ML-r2SCAN+rVV10 predicts that SiInSe₃ [R-3, #148] has a F_vib(1000 K) of -407 meV/atom.

ML-r2SCAN+rVV10 gives HgBe₂In₂I₆ [P-1, #2] a maximum phonon frequency of 540 cm-1.

ML-r2SCAN+rVV10 with HSE06 band edges gives F on Te's site in AgAlTeS [I212121] (in the growth that favours it most) (remark: further charges may be stable) a defect formation energy of the -1 charge state for E_F at the valence band edge of 3.5 eV.

ML-DFT (r2SCAN) gives Ba₃N₂ (tribarium dinitride) [Ia-3, #206] a stiffness coefficient c11 of 62 GPa.

ML-DFT (r2SCAN) gives TiRuCoSi [F-43m] a cohesive energy per atom of 5.8 eV atom⁻¹.

ML-hybrid DFT (HSE06) gives Ag₂HgSiTeS₃ [Cm, #8] a reflectance R (hν < E_g) of 0.21.

ML-DFT (r2SCAN) gives Ni₂Hf [Fddd, #70] a plasmonic FOM (−Re ε/Im ε) at 633 nm of 0.2.

ML-DFT (r2SCAN) predicts that Y2IrNi9 [P4/mmm] has a 400–700 nm absorption cross section per volume of a sphere in water in the small-particle limit of 14 μm²/μm³.

ML-DFT (r2SCAN) predicts that CdZnPF [P4/nmm, #129] (evaluated at temperature T = 300 K) has a κ_ph of 3.0 W/m-K.

ML-r2SCAN+rVV10 predicts that Ag₂MgSnTe₄ [I-42m, #121] (evaluated at temperature T = 300 K) has a lattice thermal conductivity of a polycrystal with 100 nm grains of 0.7 W/m-K.

ML-DFT (r2SCAN) gives BaNi2Al2 [P4/nmm] a reflectivity for light of wavelength 650 nm of 61 %.

ML-r2SCAN+rVV10 with HSE06 band edges gives R-3c GaBO3(10-11) on Fd-3m Si(111) a barrier height for electrons going from Si to GaBO₃ of 1.0 eV.